A fitted model's guesses for materials that may not exist (not calculations):

According to ML-r²SCAN+rVV10, Al31Mg28S41 glass (remark: a learned potential made the glass) has a mass density ρ_m of 2.56 g/cc.